Properties predicted by machine learning.

formula, space group, theory, CB1–CB2 separation [eV]
monoclinic BaSr9Mg2Sb6Cl6, P21/c, ML-r²SCAN+rVV10, 0.0
rhombohedral K2Pb(SeO3)2, R-3m, ML-r²SCAN, 0.9
Mg2ScRhO4, Pna21, ML-r²SCAN, 0.0
N16H24F2O8, P-1, ML-r²SCAN+rVV10, 0.3
C10H10N2Se6Zn, C2/c, ML-r²SCAN+rVV10, 0.0
orthorhombic Er3SiO4(TeO3)2F, Pnna, ML-r²SCAN, 0.0
orthorhombic GaGe2HSeO5, C2221, ML-r²SCAN, 0.8
triclinic C12H10Ni2S6, P-1, ML-r²SCAN+rVV10, 0.3
monoclinic K2Cu2Pt3S8, C2/m, ML-r²SCAN, 0.2
PrErPa2O8, Pbcm, ML-r²SCAN, 0.0
LaAsOS2, P4/nmm, ML-r²SCAN+rVV10, 0.0
rhombohedral Li3Al3Se2S4, R3m, ML-r²SCAN, 0.4